Machine-learning estimates:

ML-r2SCAN+rVV10 run on amorphous In-Si-Ga-Zn-O (cation ratio In:Si:Ga:Zn = 38:35:16:11) (remark: a learned potential made the glass) finished: formation energy = -2.25 eV/atom
ML-r2SCAN run on MgMn2Pt3 in P4/mmm finished: formation energy = -0.79 eV/atom
ML-r2SCAN run on Cr4MgO in Pc, neutral vacant Cr site, at the Cr-rich extreme finished: formation energy = 0.88 eV
ML-HSE06 run on amorphous Se-Sb-Ge-S-Al (29 at.% Sb, 20 at.% Ge, 14 at.% S and 6 at.% Al, balance Se) (remark: a learned potential made the glass) finished: predicted gap without tail states = 1.71 eV